## La4Bi2Te9 (space group Pnma)
ML-r²SCAN and r²SCAN+rVV10 results
electronic part of the relative permittivity (εel): 15